formula  functional  remark  result
cubic AlP(110)/half-Heusler VFeSb(110) heterojunction  ML-r2SCAN+rVV10 with HSE06 band edges  -  VBO (AlP relative to VFeSb) -0.92 eV
Fm-3m GeTe(100) on F-43m ZrCoBi(110)  ML-r2SCAN+rVV10 with HSE06 band edges  -  VBO (GeTe relative to ZrCoBi) 0.69 eV
P63/mmc MoSe2(0001) on P63/mmc MoTe2(0001)  ML-r2SCAN+rVV10 with HSE06 band edges  -  VBO (MoSe2 relative to MoTe2) -0.18 eV
cubic CdTe(110)/antifluorite Mg2Si(111) heterojunction  ML-r2SCAN+rVV10 with HSE06 band edges  -  VBO (CdTe relative to Mg2Si) -0.83 eV
Fm-3m SrO(100) on Pca21 Bi2MoO6(120)  ML-r2SCAN+rVV10 with HSE06 band edges  -  VBO (SrO relative to Bi2MoO6) 0.52 eV
cubic Li2S(110)/hexagonal MoTe2(0001) heterojunction  ML-r2SCAN+rVV10 with HSE06 band edges  -  VBO (Li2S relative to MoTe2) -0.90 eV
cubic InSb(110)/tetragonal Cu2HgSiTe4(001) heterojunction  ML-r2SCAN+rVV10 with HSE06 band edges  -  VBO (InSb relative to Cu2HgSiTe4) 0.14 eV
orthorhombic ScAlN2(110) [wurtzite (10-10)]/rock-salt CdO(100) heterojunction  ML-r2SCAN+rVV10 with HSE06 band edges  -  VBO (ScAlN2 relative to CdO) 1.03 eV
cubic SiGe(110)/tetragonal CuGaS2(110) heterojunction, fit 2  ML-r2SCAN+rVV10 with HSE06 band edges  -  VBO (SiGe relative to CuGaS2) 1.14 eV
trigonal BaSb2O6(10-11)/cubic KZnF3(100) heterojunction  ML-r2SCAN+rVV10 with HSE06 band edges  -  VBO (BaSb2O6 relative to KZnF3) 0.12 eV
Fm-3m CaF2(111) on R-3m RbYS2(10-14)  ML-r2SCAN+rVV10 with HSE06 band edges  -  VBO (CaF2 relative to RbYS2) -4.49 eV
hexagonal WSe2(0001)/half-Heusler YNiSb(110) heterojunction  ML-r2SCAN+rVV10 with HSE06 band edges  -  VBO (WSe2 relative to YNiSb) -0.86 eV
trigonal SnS2(0001)/cubic AlAs(110) heterojunction  ML-r2SCAN+rVV10 with HSE06 band edges  -  VBO (SnS2 relative to AlAs) -1.29 eV
orthorhombic SrGd2O4(001)/rhombohedral YOF(0001) heterojunction  ML-r2SCAN+rVV10 with HSE06 band edges  4f levels left out  VBO (SrGd2O4 relative to YOF) 0.96 eV
hexagonal MoTe2(0001)/tetragonal InPS4(100) heterojunction  ML-r2SCAN+rVV10 with HSE06 band edges  -  VBO (MoTe2 relative to InPS4) 2.16 eV
cubic PbSe(111)/cubic SrO(100) heterojunction  ML-r2SCAN+rVV10 with HSE06 band edges  -  VBO (PbSe relative to SrO) 1.86 eV